ML-DFT-r2SCAN gives GePS (space group Pnna) an electronic part of the relative permittivity (ε<sub>el</sub>) of 7.34.
ML-r2SCAN and r2SCAN+rVV10 predicts that ordered Mg<sub>0.75</sub>Zn<sub>0.25</sub>O (space group P-43m) has an electronic part of the relative permittivity (ε<sub>el</sub>) of 3.06.
ML-DFT-r2SCAN gives Rb2NaAs3O9 (space group P21/c) an ion-clamped dielectric constant (r²SCAN) of 2.50.
ML-DFT-HSE06 predicts that ZnNiO2 (space group C2/m) has an electronic part of the relative permittivity (ε<sub>el</sub>) of 4.63.
ML-DFT-HSE06 gives Rb2S3 (space group Cmc21) an electronic part of the relative permittivity (ε<sub>el</sub>) of 3.49.
ML-r2SCAN and PBEsol+U predicts that As<sub>3</sub>FeH<sub>4</sub>NS<sub>6</sub> (space group R3) has an electronic part of the relative permittivity (ε<sub>el</sub>) of 7.01.
ML-r2SCAN and r2SCAN+rVV10 predicts that AuPS4 (space group P-1) has an electronic part of the relative permittivity (ε<sub>el</sub>) of 5.78.
ML-DFT-r2SCAN gives Cr<sub>8</sub>MnSe<sub>16</sub>Zn<sub>3</sub> (space group R3m) an ion-clamped dielectric constant (r²SCAN) of 9.7.
ML-DFT-r2SCAN gives MoO<sub>6</sub>SnSr (space group P312) an electronic part of the relative permittivity (ε<sub>el</sub>) of 4.16.
ML-HSE06, on the structure from r2SCAN predicts that NaGaC2 (space group F-43m) has an electronic contribution to the relative permittivity at the HSE06 level of 5.97.
ML-DFT-r2SCAN gives AlBeSbTe (space group R3m) an ion-clamped dielectric constant (r²SCAN) of 8.6.
ML-DFT-HSE06 predicts that Ba8CaIn6N12 (space group Pm-3m) has an electronic part of the relative permittivity (ε<sub>el</sub>) of 6.23.
ML-HSE06, on the structure from r2SCANh predicts that As<sub>16</sub>Be<sub>7</sub>Si<sub>8</sub>Zn (space group Immm) has an electronic contribution to the relative permittivity at the HSE06 level of 9.7.
ML-DFT-HSE06 predicts that monoclinic strontium metaniobate has an electronic part of the relative permittivity (ε<sub>el</sub>) of 4.42.
ML-r2SCAN and PBEsol+U gives Ce3Y2Zn3F24 (space group P21) an electronic part of the relative permittivity (ε<sub>el</sub>) of 2.77.
ML-DFT-HSE06 gives Br<sub>3</sub>EuRb (space group Pnma) an electronic part of the relative permittivity (ε<sub>el</sub>) of 2.81.
ML-DFT-r2SCAN predicts that In4S3 (space group P42/m) has an ion-clamped dielectric constant (r²SCAN) of 9.9.
ML-r2SCANh gives BeCdSn2P4 (space group I-4, #82) an electronic part of the relative permittivity (ε<sub>el</sub>) of 9.8.
ML-DFT-HSE06 predicts that Cl<sub>4</sub>MgNa<sub>2</sub> (space group Pbam) has an electronic part of the relative permittivity (ε<sub>el</sub>) of 2.58.
ML-DFT-HSE06 predicts that AgCuZr2F11 (space group C2/m) has an electronic part of the relative permittivity (ε<sub>el</sub>) of 2.31.
ML-DFT-r2SCAN predicts that MgInPTe (space group Pmn21) has an electronic part of the relative permittivity (ε<sub>el</sub>) of 7.16.
ML-DFT-r2SCAN predicts that Ba2Ga2GeO7 (space group P21) has an electronic part of the relative permittivity (ε<sub>el</sub>) of 3.22.
ML-DFT-HSE06 predicts that Dy5O4(SO3)2Cl3 (space group C2/m) has an electronic part of the relative permittivity (ε<sub>el</sub>) of 3.40.
ML-PBE0 gives La<sub>2</sub>O<sub>5</sub>Zr (space group Cmcm) an electronic part of the relative permittivity (ε<sub>el</sub>) of 3.52.